Compound & Symmetry & System & Method & Remark & Result \\
\hline
SrSe2 & C2/c, no. 15 & - & ML-r2SCAN+rVV10 & - & directionally averaged lattice thermal conductivity κl at 300 K for a monoisotopic composition (Peierls–Boltzmann equation, r2SCAN) 2.55 W m-1 K-1 \\
Na6CdCl8 & Fm-3m, no. 225 & Mg atom occupying a Na lattice site (MgNa) & ML-r2SCAN with HSE06 band edges & further charges may be stable & (+1/0) level relative to the valence band maximum 4.45 eV \\
Y5Mg4Si4 & I4/m, no. 87 & - & ML-DFT-r2SCAN & - & plasma frequency 2.12 eV \\
Ba0.5Sr0.5Sn0.5Ti0.5O3/KTaO3 heterojunction on a (001) LaAlO3 substrate & - & - & an ML model of a dielectric-dependent hybrid with spin–orbit coupling & this method failed a lab check & conduction band offset Ec(KTaO3) − Ec(Ba0.5Sr0.5Sn0.5Ti0.5O3) -1.42 eV \\
Sr8Sb3 & P-1, no. 2 & (1-10) facet & ML-DFT-r2SCAN & - & work function φ 2.55 eV \\
Mg5Pd4Cu4 & P2_1/m, no. 11 & (001) facet & ML-r2SCAN+rVV10 & - & work function φ 4.13 eV \\
interface between Nb3Te and 3C-SiC(001) & - & - & ML-r2SCAN with HSE06 band edges & this method failed a lab check & electron Schottky barrier 0.39 eV \\
ScTa2N3 & P6_3/mmc, no. 194 & neutral N-site vacancy (VN), N-rich & ML-DFT-r2SCAN & - & E_form 4.01 eV \\
TaAl2V6S8O6 & Cmm2, no. 35 & (111) facet & ML-r2SCAN+D4 & - & surface energy σ 1.11 J m⁻² \\
crystalline Mo3TaC4 on amorphous Al2O3 & - & - & ML-DFT-r2SCAN & a learned potential made the glass & unrelaxed work of separation 1.02 J m⁻² \\
interface between VH2 and Ge(110) & - & - & ML-DFT-r2SCAN & - & interface energy 1.19 J m⁻² \\
MoFeRuZn & F-43m, no. 216 & - & ML-DFT-PBEsol & - & intrinsic resistivity at 300 K 40.6 micro-ohm cm \\
Sm7Ti4N12 & P1, no. 1 & - & ML-DFT-r2SCAN & - & K0 155 GPa \\
In0.125Al0.5Ga0.375As/In0.25Al0.75As0.4375P0.5625 heterojunction on a (001) In0.25Al0.75P substrate & - & - & ML-HSE06 with spin–orbit coupling & this method failed a lab check & valence band offset Ev(In0.125Al0.5Ga0.375As) − Ev(In0.25Al0.75As0.4375P0.5625) 0.46 eV \\
NaPa3O8 & R-3m, no. 166 & - & ML-r2SCAN, quasi-harmonic to first order & - & mean linear thermal expansion coefficient at 300 K from r2SCAN 10.7 ×10⁻⁶ K⁻¹ \\
CsRbCa2Bi2 & P4mm, no. 99 & neutral Cs-site vacancy (VCs), Cs-rich & ML-r2SCAN+rVV10 & - & E_form 2.13 eV \\
CoSb (cobalt monoantimonide) & Pnma, no. 62 & (101) facet & ML-DFT-r2SCAN & - & work function φ 4.73 eV \\
NdScTe3 & Pnma, no. 62 & - & ML-DFT-r2SCAN & - & formation energy from the elements -1.60 eV atom⁻¹ \\
WSe2 (tungsten(IV) selenide) & P6_3/mmc, no. 194 & F atom occupying a Se lattice site (FSe), in the growth that favours it most & ML-r2SCAN+rVV10 with HSE06 band edges & further charges may be stable & formation energy (EF = Eg/2) 1.92 eV \\
La5YGe4 & P1, no. 1 & - & ML-DFT-r2SCAN & - & αV/3 at 300 K 11.2 ×10⁻⁶ K⁻¹ \\
Sc2TiGa9 & P4/mmm, no. 123 & - & ML-DFT-r2SCAN & - & estimated band-gap energy 0.00 eV \\
HgSF6 & P21 & - & ML-DFT-r2SCAN & - & modulus of rigidity (G) 4.41 GPa \\
Fe3Cu2Pt & P3_112, no. 151 & (0001) facet & an ML model of the study of adsorption in HSE06+D4 (starting from r2SCAN's structures) & - & adsorption energy of hydrogen from HSE06 with the D4 dispersion correction -0.58 eV \\
Zn2OsO4 & P2/c, no. 13 & - & ML-DFT-r2SCAN & - & directionally averaged lattice thermal conductivity κl at 300 K for a monoisotopic composition (Peierls–Boltzmann equation, r2SCAN) 7.9 W m-1 K-1 \\